Estimates, from a fitted model

# ML-estimated band-gap energy [electron volts]; ML-estimated temperature of fusion [K]; ML-estimated CTE [10⁻⁶/K]
Rb₁.₉₆Se₀.₀₄PdBr₄I₂ 1.37 646 41.7
N₀.₉P₀.₁ 4.80 239 30.1
cesium cadmium arsenide CsCdAs 0.54 1077 23.7
yttrium scandium sulfide Y₃Sc₅S₁₂ 2.09 1745 11.2
Cd₀.₀₁In₀.₉₉Te₀.₀₂As₀.₉₈ 0.51 1143 5.0
Cl₃CoO₉ 4.49 455 30.2
SnH₅CI₂.₅Br₀.₅N₂ 1.69 532 27.4
cesium gadolinium selenide CsGdSe₂ 3.07 1696 16.2
tantalum platinum sulfide Ta₂PtS₅ 0.55 1603 10.4
Cs₂SnI₀.₉Br₅.₁ 2.27 795 39.0
As₂Gd₃O₉ (P4bm) 5.22 1863 7.9
Gd0.89La0.11H3O3 5.63 967 15.6
zinc manganese gallium selenide Zn₀.₇₂Mn₀.₂₈Ga₂Se₄ 2.41 1304 9.1
strontium yttrium vanadium sulfide Sr₂YVS₆ 1.12 1458 14.1
cesium tin lead chloride Cs₂Sn₀.₉₆Pb₀.₀₄Cl₆ 4.42 812 39.7
Co6Ge6O24H12 3.59 1063 12.3